These calculated values have been blurred a little, so none is exact.

The approximate HSE06 result for the pairing energy (Fermi energy at the conduction band edge, energy released on pairing) of N_O–Si_Al in rhombohedral lanthanum aluminate (R-3c) is 0.54 eV.
For Ti_Hf–H_i in baddeleyite-type hafnium oxide, we find the approximate r2SCAN pairing energy ((Ti_Hf-H_i)⁰ formed from Ti_Hf⁻¹ + H_i⁺¹, energy released on pairing) to be about 0.6 eV.
Approximate PBE0 puts the pairing energy ((V_Al-V_O)⁻³ formed from V_Al⁻³ + V_O⁰, energy released on pairing) for V_Al–V_O in θ-alumina (C2/m) (remark: v_Al(-3) may not be converged) at about 0.7 eV.
What does approximate HSE06 give for the pairing energy (Fermi energy at the conduction band edge, energy released on pairing) of Nb on W's site next to a vacancy of W in 2H-WS2 (P63/mmc) (remark: Nb_W–v_W(-3) may not be converged; v_W(-3) may not be converged)? -0.96 eV.
In approximate PBE0, the pairing energy ((Hf_Al-Y_Al)⁺¹ formed from Hf_Al⁺¹ + Y_Al⁰, energy released on pairing) associated with Hf on Al's site next to Y on Al's site in wurtzite AlN (P63mc) is about 0.05 eV.
We report the approximate HSE06 pairing energy ((F_O-S_O)⁺¹ formed from F_O⁺¹ + S_O⁰, energy released on pairing) for F on O's site next to S on O's site in α-quartz SiO2 (P3221) (remark: F_O–S_O(+1) has rearranged away from the named sites) as 0.93 eV.
With exchange and correlation described by approximate PBE0, the pairing energy ((V_O-V_O)⁺⁴ formed from V_O⁺² + V_O⁺², energy released on pairing) for V_O–V_O in ferroelectric orthorhombic hafnium oxide is -0.16 eV.
For S_O–O_i in monoclinic gallium oxide (remark: S_O–O_i(+2) has rearranged away from the named sites), the pairing energy ((S_O-O_i)⁺² formed from S_O⁺² + O_i⁰, energy released on pairing) at the approximate HSE06 level of theory is 3.0 eV.
The table lists the approximate HSE06 pairing energy ((O_As-Si_As)⁰ formed from O_As⁺¹ + Si_As⁻¹, energy released on pairing) for O_As–Si_As in gallium arsenide as 0.6 eV.
The table lists the approximate PBE0 pairing energy ((Ba_Hf-C_O)⁺⁶ formed from Ba_Hf⁰ + C_O⁺⁶, energy released on pairing) for Ba_Hf–C_O in monoclinic hafnium oxide (remark: the host may rearrange around Ba_Hf–C_O(+6); Ba_Hf–C_O(+6) may not be converged; the host may rearrange around Ba_Hf(0); the host may rearrange around C_O(+6); C_O(+6) may not be converged) as 2.30 eV.
The pairing energy (Fermi energy at the valence band edge, energy released on pairing) obtained with approximate HSE06 for Mg on B's site next to interstitial H in BN (F-43m) is about 1.0 eV.
Checked the approximate HSE06 pairing energy ((Mg_Ga-H_i)⁰ formed from Mg_Ga⁻¹ + H_i⁺¹, energy released on pairing) for Mg_Ga–H_i in monoclinic gallium oxide and got 0.22 eV.
The approximate HSE06 number for the pairing energy (Fermi energy at the valence band edge, energy released on pairing) of V_O–H_i in cuprite cuprous oxide (remark: the atom fills the vacancy) is 0.9 eV.
Going by approximate HSE06, the pairing energy ((C_As-V_As)⁻² formed from C_As⁻¹ + V_As⁻¹, energy released on pairing) for C_As–V_As in aluminum arsenide should be -0.22 eV.
The approximate PBE0 number for the pairing energy ((F_O-V_O)⁺² formed from F_O⁺¹ + V_O⁺¹, energy released on pairing) of F_O–V_O in monoclinic zirconia (P2_1/c) is about -0.02 eV.
